Rough figures, taken from calculations and perturbed at random

formula  case  functional  remark  result
4H-silicon carbide  gallium on the silicon site paired with titanium on the silicon site (Ga(Si)–Ti(Si))  approximate DFT-HSE06  -  ε(0/−1) − E_v 0.47 eV
monoclinic zirconium dioxide  chlorine on the oxygen site paired with nitrogen on the oxygen site (Cl(O)–N(O))  approximate DFT-HSE06  Cl_O–N_O(+6) may not be converged; Cl_O–N_O(+5) may not be converged  ε(+6/+5) − E_v 0.94 eV